## Sr52.9O35.3N11.8 glass
ML-DFT-r2SCAN results
remark: a learned potential made the glass
dielectric constant κ (static): 15.5

## In18.7Zn17.4Al7.4O56.5 glass
ML-DFT-r2SCAN results
remark: a learned potential made the glass
dielectric constant κ (static): 13.6

## amorphous Al89Si7Zr4 oxide
ML-DFT-r2SCAN results
remark: a learned potential made the glass
dielectric constant κ (static): 8.7

## La21.4Ta10.9Zr2.8O64.9 glass
ML-DFT-r2SCAN results
remark: a learned potential made the glass
dielectric constant κ (static): 23.0

## amorphous Si47Mg45Al8 oxide
ML-DFT-r2SCAN results
remark: a learned potential made the glass
dielectric constant κ (static): 6.95

## silicon-selenium-sulfur glass (32 at.% Si, 45 at.% Se and 23 at.% S)
ML-DFT-r2SCAN results
remark: a learned potential made the glass
dielectric constant κ (static): 5.32

## silicon-tellurium-selenium glass (25 at.% Si, 16 at.% Te and 59 at.% Se)
ML-DFT-r2SCAN results
remark: a learned potential made the glass
dielectric constant κ (static): 7.38

## amorphous In46Al42Si12 oxide
ML-DFT-r2SCAN results
remark: a learned potential made the glass
dielectric constant κ (static): 11.2

## lanthanum-antimony-selenium glass (24 at.% La, 11 at.% Sb and 65 at.% Se)
ML-DFT-r2SCAN results
remark: a learned potential made the glass
dielectric constant κ (static): 24.3

## Hf18.8B10.5Al6.9O63.8 glass
ML-DFT-r2SCAN results
remark: a learned potential made the glass
dielectric constant κ (static): 12.5

## Si28.7Al2.7Zr2.4O66.2 glass
ML-DFT-r2SCAN results
remark: a learned potential made the glass
dielectric constant κ (static): 4.41

## amorphous As13Ge16Se54S17
ML-DFT-r2SCAN results
remark: a learned potential made the glass
dielectric constant κ (static): 7.9